Surrogate-model predictions

{"formula": "germanium", "sg": "#227", "case": "molybdenum–vacancy pair moving on the germanium sublattice, diamond-cubic, singly positive", "xc": "ML-estimated r2SCAN", "migration barrier [eV]": 1.39}
{"formula": "zinc telluride", "sg": "#216", "case": "carbon–vacancy pair moving on the zinc sublattice, zinc-blende, net charge 0", "xc": "estimated HSE06", "migration barrier [eV]": 2.24}
{"formula": "zincblende SiGe", "sg": "#216", "case": "complex formed by a substitutional nitrogen impurity at the germanium site and a substitutional selenium impurity at the germanium site, an ordered alloy", "xc": "ML-predicted HSE06", "binding energy (positive if they attract) (N_Ge(0) + Se_Ge(+1) → N_Ge–Se_Ge(+1)) [eV]": 1.28}
{"formula": "LAO", "sg": "#167", "case": "migration of the nitrogen interstitial, rhombohedral, net charge +5", "xc": "ML-estimated r2SCAN", "migration barrier [eV]": 2.21}
{"formula": "lithium tantalate", "sg": "#161", "case": "migration of the cadmium interstitial, rhombohedral, net charge 0", "xc": "ML-r2SCAN", "migration barrier [eV]": 0.81}
{"formula": "wurtzite ZnO", "sg": "P63mc", "case": "F on O's site next to interstitial Co", "xc": "ML-HSE06", "binding energy (positive if they attract) (F_O(+1) + Co_i(+2) → F_O–Co_i(+3)) [eV]": -1.09}
{"formula": "monoclinic HfO2", "sg": "P21/c", "case": "Sn on Hf's site next to interstitial Na", "xc": "surrogate HSE06", "binding energy (positive if they attract) (between neutral defects) [eV]": 1.19}
{"formula": "2H-tungsten disulfide", "sg": "#194", "case": "complex formed by a substitutional tin impurity at the tungsten site and a missing tungsten atom", "xc": "ML-predicted HSE06", "remark": "shallow levels aren't counted", "transition level above valence band (-1/-2) [eV]": 0.5}
{"formula": "zinc sulphide", "sg": "#216", "case": "tin–vacancy pair moving on the zinc sublattice, zinc-blende, net charge 0", "xc": "ML-estimated r2SCAN", "migration barrier [eV]": 1.61}
{"formula": "β-silicon carbide", "case": "complex formed by a substitutional phosphorus impurity at the silicon site and a substitutional sulfur impurity at the carbon site", "xc": "ML-estimated HSE06", "binding energy (positive if they attract) (Fermi level at mid-gap) [eV]": -1.47}
{"formula": "bixbyite indium(III) oxide", "case": "complex formed by a substitutional magnesium impurity at the indium site and a substitutional antimony impurity at the indium site", "xc": "ML-predicted HSE06", "binding energy (positive if they attract) (Mg_In(-1) + Sb_In(+2) → Mg_In–Sb_In(+1)) [eV]": 0.85}
{"formula": "fluorite calcium fluoride", "case": "complex formed by a substitutional hafnium impurity at the calcium site and a substitutional scandium impurity at the calcium site", "xc": "estimated HSE06", "binding energy (positive if they attract) (Hf_Ca(+2) + Sc_Ca(+1) → Hf_Ca–Sc_Ca(+3)) [eV]": -0.52}